tetragonal Sr5Sb2O2 [P4/mmm, #123]; ML-r2SCAN+rVV10; ΔE_f -2.1 eV/atom
monolayer SnS2 on TiSe2; ML-r2SCAN+rVV10 with HSE06 band edges (remark: this method failed a lab check); Φ_Bn 0.5 eV